Surrogate-model predictions

BaNb4O6(001) (P4/mmm)/Al(100) (Fm-3m) stack / estimated r2SCAN+rVV10 / work of separation per unit area 1.26 J/m^2